Estimated by a model fitted to DFT

estimated HSE06 run on diamond cubic Si (Fd-3m), nearest-neighbour configuration of the Na_i defect and Fe at an interstitial site finished: E_B (neutral) = 0.15 eV
surrogate HSE06 hybrid DFT run on zinc blende indium phosphide (F-43m, No. 216), complex formed by Cd incorporated on the In sublattice and vanadium at an interstitial site finished: binding energy (positive if they attract) (Cd_In(-1) + vanadium_i(+2) → Cd_In–vanadium_i(+1)) = 0.9 eV
estimated HSE06 run on β-Ga2O3, first-neighbour pair formed by the Mg_Ga substitutional defect and interstitial F finished: binding energy associated with Mg_Ga(-1) + F_i(0) → Mg_Ga–F_i(-1) = 0.47 eV
ML-HSE06 run on α-Al2O3, substitutional F on the O site and the K_i defect side by side finished: binding energy associated with F_O(-1) + K_i(-1) → F_O–K_i(-2) = 1.42 eV
ML-HSE06 run on diamond, carbon atom at an interstitial site beside bismuth on the carbon site finished: binding energy evaluated at the conduction band's bottom = 2.89 eV
ML-predicted HSE06 run on cubic GaAs, Cd on Ga's site next to a vacancy of Ga finished: binding energy when E_F lies at the valence band's top = 0.84 eV
surrogate HSE06 run on rutile SnO2 (P42/mnm), interstitial C and W on the Sn sublattice side by side finished: binding energy of the pair in charge state +1 = 1.29 eV
ML-HSE06 run on 2H-MoS2 (P63/mmc), V_S defect in the first coordination shell of I on the S sublattice finished: energy gain upon I_S(+1) + v_S(-1) → I_S–v_S(0) = 0.62 eV
ML-HSE06 run on HfSiO4 (I41/amd), complex of Ga on the O site and a La atom occupying a Si site finished: binding energy for E_F pinned at the conduction band's bottom = -1.39 eV
ML-estimated HSE06 run on alpha-quartz GeO2 (P3121), C substituting for O immediately neighbouring W on the Ge sublattice finished: binding energy for all-neutral constituents = 2.27 eV
ML-estimated HSE06 run on 4H-SiC (P63mc), chlorine atom occupying a silicon site next to a potassium interstitial finished: stabilization energy of the pair in Cl_Si(0) + K_i(+1) → Cl_Si–K_i(+1) = 0.93 eV
estimated HSE06 run on bixbyite Y2O3, hydrogen atom at an interstitial site beside iron substituting for yttrium finished: defect-pair binding energy for Fe_Y(0) + H_i(+1) → Fe_Y–H_i(+1) = 0.37 eV
ML-predicted HSE06 run on monoclinic HfO2, one In atom in place of a host Hf atom paired with an empty Hf lattice site at nearest-neighbour distance finished: binding energy, neutral complex from neutral partners = 0.8 eV
ML-estimated HSE06 run on alpha-quartz SiO2, nearest-neighbor pair of a Cu interstitial and a Br atom occupying an O site finished: binding energy for Br_O(+1) + Cu_i(+2) → Br_O–Cu_i(+3) = -1.41 eV
ML-predicted HSE06 run on β-Si3N4, substitutional Ta on the Si sublattice paired with an extra, interstitial C atom finished: binding energy (positive if they attract) (Ta_Si(+1) + C_i(+1) → Ta_Si–C_i(+2)) = -0.14 eV
ML-HSE06 run on wurtzite GaN, Hf occupying one Ga site immediately neighbouring In substituting for Ga finished: binding energy (attraction positive) for Hf_Ga(+1) + In_Ga(0) → Hf_Ga–In_Ga(+1) = 0.02 eV
ML-predicted HSE06 run on anatase (TiO2), complex of niobium substituting for titanium and a nickel atom occupying a titanium site finished: neutral binding energy = 2.19 eV
ML-predicted HSE06 run on h-BN (P63/mmc), Al replacing a B atom next to substitutional Lu on the B sublattice finished: energy released by the reaction Al_B(0) + Lu_B(+1) → Al_B–Lu_B(+1) = 0.66 eV
surrogate HSE06 run on CaF2 (Fm-3m), silicon on the calcium site next to a V_Ca vacancy finished: Fermi-level-dependent binding energy at mid-gap = 1.99 eV